Surrogate-model predictions

We ran ML-estimated HSE06 on Li substituting for Mg next to an extra, interstitial Co atom in rock-salt MgO and found that its binding energy (positive if they attract) (Li_Mg(-1) + Co_i(-1) → Li_Mg–Co_i(-2)) is -0.04 eV.

When Pd on the Si site next to a Li_i interstitial in diamond cubic Si (Fd-3m) is calculated with estimated HSE06, the binding energy with pair and constituents neutral is 0.97 eV.

When diffusing Ru interstitials with charge +4 in ZrO2 (P42/nmc) (tetragonal) is calculated with ML-predicted r2SCAN, the kinetic barrier to long-range diffusion is 2.53 eV.

We ran ML-HSE06 on K on the Hf site next to substitutional N on the O sublattice in polar orthorhombic HfO2 (Pca21) and found that its pair binding energy (K_Hf(-3) + N_O(+2) → K_Hf–N_O(-1)) is 2.31 eV.

When the nearest-neighbour pair of K on the Zr sublattice and the F_O substitutional defect in Hf0.5Zr0.5O2 in hafnia's polar orthorhombic form, with Hf and Zr in alternate (001) planes is calculated with ML-predicted HSE06 (remark: shallow levels aren't counted), the transition level below conduction band (+2/+1) is 4.76 eV.

We ran ML-predicted r2SCAN on C-site Bi with an adjacent C vacancy in charge state -2 in diamond and found that its migration energy is 9.5 eV.

We ran ML-estimated HSE06 on a complex of a Mg_Si substitution and substitutional zinc on the silicon sublattice in alpha-quartz SiO2 and found that its energy gain upon Mg_Si(-1) + Zn_Si(-2) → Mg_Si–Zn_Si(-3) is -0.87 eV.

When F replacing a Sb atom paired with a La atom occupying a Ga site in zinc-blende GaSb is calculated with ML-predicted HSE06 (remark: shallow levels aren't counted), the E(0/-2) − E_VBM is 0.64 eV.

We ran estimated HSE06 on the 1NN complex of N at a site normally held by O with one F atom in an interstitial position in beta-Ga2O3 (C2/m) (remark: shallow levels aren't counted) and found that its charge transition level (+2/+1) below the conduction band minimum is 2.66 eV.

We ran ML-HSE06 on the In_W-O_Se pair in 2H-WSe2 (remark: shallow levels aren't counted) and found that its transition level for 0/-1 relative to the VBM is 0.18 eV.

We ran estimated HSE06 on the S_Mo substitutional defect as a nearest neighbour of Zn on the Mo sublattice in molybdenite (MoS2) (P63/mmc) (remark: shallow levels aren't counted) and found that its (-2/-3) level measured from the valence band maximum is 1.12 eV.

We ran ML-HSE06 on S on the C sublattice adjacent to an extra Cr atom between lattice sites in 3C-SiC (remark: shallow levels aren't counted) and found that its transition level above valence band (+2/+1) is 2.1 eV.

When a nearest-neighbor pair of a Cr_i interstitial and interstitial C in wurtzite ZnO is calculated with estimated HSE06 (remark: shallow levels aren't counted), the location of ε(+1/0) above the valence band edge is 2.34 eV.

When the Sb interstitial in the +3 charge state in anatase TiO2 is calculated with ML-estimated HSE06, the activation energy for migration is 1.4 eV.

When one Hf atom in place of a host Y atom as a nearest neighbour of C substituting for O in bixbyite Y2O3 is calculated with surrogate HSE06, the binding energy when E_F lies at the conduction band's bottom is 0.61 eV.

When one B atom in place of a host In atom and one Sb atom in place of a host In atom on neighbouring sites in CuAu-I ordered InGaAs2 (P-4m2) (an ordered alloy) is calculated with ML-predicted HSE06, the binding energy of the neutral pair is -0.03 eV.

When antimony migration by the interstitial mechanism in WS2 (P63/mmc) (bulk 2H, charge 0) is calculated with ML-predicted HSE06, the migration barrier is 0.97 eV.

When the V_La defect next to As occupying one La site in hexagonal La2O3 (P-3m1) is calculated with ML-predicted HSE06, the binding energy for E_F pinned at mid-gap is 1.01 eV.

We ran estimated HSE06 on a complex of a tantalum atom occupying a gallium site and titanium on the indium site in InGaZnO4 (P2/m) (an ordered alloy) and found that its binding energy (attraction positive) for Ta_Ga(+2) + Ti_In(+1) → Ta_Ga–Ti_In(+3) is -0.37 eV.

When substitutional Zr on the Al sublattice beside Sn in place of one Al atom in 2H-AlN is calculated with estimated HSE06 (remark: shallow levels aren't counted), the transition level above valence band (-1/-2) is 5.36 eV.

When interstitial Co immediately neighbouring the Be_i defect in α-Al2O3 (R-3c) is calculated with ML-estimated HSE06 (remark: shallow levels aren't counted), the transition level above valence band (+5/+4) is 0.5 eV.

We ran surrogate r2SCAN on Br_Ni with a neighbouring V_Ni in NiSi2 (fluorite-type) and found that its hopping barrier for long-range diffusion is 3.02 eV.

We ran estimated r2SCAN on Ge(i) with charge +2 in hafnon, HfSiO4 and found that its migration barrier is 0.71 eV.

When Pd on interstitial sites in charge state 0 in GaP (F-43m) (zinc-blende) is calculated with ML-r2SCAN, the long-range migration barrier is 0.51 eV.

We ran estimated HSE06 on Zr in interstitial configuration in the +1 charge state in CdTe (F-43m) (zinc-blende) and found that its migration barrier is 1.26 eV.

When the B_Si substitutional defect in the first coordination shell of Zr at a site normally held by Si in β-Si3N4 is calculated with ML-predicted HSE06, the energy released by the reaction B_Si(-1) + Zr_Si(-2) → B_Si–Zr_Si(-3) is -0.56 eV.

We ran surrogate r2SCAN on vacancy-mediated Br_F (V_F partner) [+1] in CaF2 (fluorite-type) and found that its migration barrier is 1.99 eV.

When the P_N-Mn_i complex in h-BN is calculated with ML-estimated HSE06, the binding energy (attraction positive) for P_N(0) + Mn_i(+1) → P_N–Mn_i(+1) is 1.02 eV.

We ran estimated HSE06 on a complex of N in place of one Ge atom and a Cu atom at an interstitial site in germanium and found that its binding energy of the complex formed via N_Ge(-1) + Cu_i(+1) → N_Ge–Cu_i(0) is 1.11 eV.

When the S_O-Li_i pair in orthorhombic Si2N2O is calculated with estimated HSE06, the fixed-charge binding energy for S_O(0) + Li_i(+1) → S_O–Li_i(+1) is 0.21 eV.

We ran ML-HSE06 on cobalt migration by the interstitial mechanism in YF3 (Pnma) (orthorhombic, charge +3) and found that its migration barrier is 2.05 eV.

We ran surrogate HSE06 on a La atom occupying a Ga site paired with a Be interstitial in wurtzite GaN and found that its neutral-state association energy is 0.44 eV.